{"formula": "monoclinic AgAu2Ba8Pd", "sg": "P2/m", "xc": "ML-r2SCAN meta-GGA", "average volume per atom [Å3/atom]": 48}
{"formula": "Yb3Ni3In8", "sg": "Immm", "xc": "ML-r2SCAN meta-GGA", "average volume per atom [Å3/atom]": 21}
{"formula": "tetragonal Be3GeP2S2", "sg": "P-4m2", "xc": "ML-r2SCAN+rVV10", "average volume per atom [Å3/atom]": 16}
{"formula": "cubic Al2Au2Ba3O5", "sg": "I2_13", "xc": "ML-r2SCAN meta-GGA", "average volume per atom [Å3/atom]": 19}